| Compound | Space group | Case | Theory | Remark | Result |
|---|---|---|---|---|---|
| CaCr4O10 | Pmm2 | Ca and Cr on each other's sites, charge: 0 | ML-r2SCAN+U | - | energy cost of swapping two nearby atoms 2.38 eV |
| P63/mmc Ti3SiC2(0001) on F-43m AgI(111)A, fit 3 | - | - | ML-r2SCAN+rVV10 with HSE06 band edges | this method failed a lab check | electron barrier height 0.41 eV |
| amorphous Hf0.71Mg0.19Ta0.1O1.86 | - | - | ML-r2SCAN+rVV10 | a learned potential made the glass | per-atom formation energy -3.55 eV atom⁻¹ |
| amorphous La69As28Al3 oxynitride with 24% N | - | - | ML-DFT (r2SCAN) | a learned potential made the glass | estimated bandgap with tail states 2.90 eV |